Machine-learning estimates, not calculations

1. P63/mcm Y5Ge3(10-10) on Fm-3m Al(111): ML-r²SCAN+rVV10 work per unit area to separate the interface into two free surfaces 2.23 J m⁻²
2. P63/mmc InSe(0001) on Fdd2 PtF4(100): ML-r²SCAN+rVV10 work per unit area to separate the interface into two free surfaces 0.64 J m⁻²